Surrogate-model predictions

compound, symmetry, system, functional, result
4H-SiC, -, single Cl atom replacing Si directly beside one H atom in an interstitial position, estimated HSE06, binding energy (positive if they attract) (Cl_Si(+1) + H_i(-1) → Cl_Si–H_i(0)) 1.84 eV
o-HfO2, Pca21, one Co atom in an interstitial position next to substitutional Si on the Hf site, surrogate HSE06, pair binding energy for a Fermi level at the host's own trapped hole's level 0.86 eV